# Approximate values from a learned model (not first-principles results)

Q: What does ML-DFT (r2SCAN) give for monoclinic Ba₂Ga₄Al (space group No. 11)?
A: The interband imaginary permittivity ε″ at 2 eV is 25.

Task: estimate the ML-DFT (r2SCAN) result for MgTa2Al2 (space group P4/mbm).
Answer: interband imaginary permittivity ε″ at 1 eV 31

Q: What does an ML model of an independent-particle absorption spectrum (r2SCAN, shifted to HSE06's gap) give for tetragonal Ca₃MgGe₈S₂₀ (space group No. 99)?
A: The birefringence at 589 nm is 0.03.

Task: estimate the ML-DFT (r2SCAN) result for orthorhombic La₂Y₂GaCu₄Ag (space group No. 71).
Answer: maximum local magnetic moment 0.08 Bohr magnetons

Task: estimate the ML-DFT (r2SCAN) result for La2ZrTiCu2 (space group Ibam).
Answer: Im(ε) at 633 nm 23

Task: estimate the ML-DFT (r2SCAN) result for monoclinic LiBa₂IrN₄ (space group No. 11).
Answer: volume 17 Å^3/atom

Q: What does ML-DFT (r2SCAN) give for Ca3Mg2Ga10SnPd2 (space group P-6m2)?
A: The density of electronic states at εF is 0.32 per eV per atom.

Q: What does ML-r2SCAN+rVV10 shifted to the HSE06 gap give for C8H10Cl3BiPa (space group P-1)?
A: The E_onset (direct absorption, α = 1/μm) is 3.2 eV.